Approximate values from a learned model for possibly hypothetical materials

| compound | symmetry | case | theory | remark | result |
|---|---|---|---|---|---|
| Na3In2AlTe6 | I-42d | - | ML-r2SCAN+rVV10 | - | electron effective mass 0.3 electron masses |
| Ag2ZnGeTe4 | I-4 | vacant Zn site, growth conditions giving the lowest defect formation energy | ML-r2SCAN+rVV10 with HSE06 band edges | further charges may be stable | formation energy with Fermi level in mid gap 0.4 eV |